Zr6Si9SnPt4 (#150)
functional: ML-DFT-r2SCAN
E_form: -0.83 eV atom⁻¹

Sr6Ge2O (#14)
functional: ML-DFT-r2SCAN
isotropic average of the lattice thermal conductivity tensor at 300 K without isotopic disorder (phonon Boltzmann equation, r2SCAN meta-GGA): 0.83 W/(m·K)

Mg(0001)/4H-structured SiC(10−10) interface
functional: ML-r2SCAN+rVV10 with HSE06 band edges
φ_Bn: 1.61 eV

ZrTiAs6O2 (#129)
functional: ML-DFT-r2SCAN
bulk resistivity at room temperature: 35.2 μΩ·cm